Machine-learning estimates, not calculations

[estimated r²SCAN] TaC [Fm-3m], Lu migration by the vacancy mechanism, rock-salt, on C's site, paired with a vacancy of C: migration barrier = 4.69 eV
[ML-r²SCAN] β-Si3N4, vacancy-assisted diffusion of substitutional bromine on nitrogen sites, 3+ charge state: migration barrier = 4.82 eV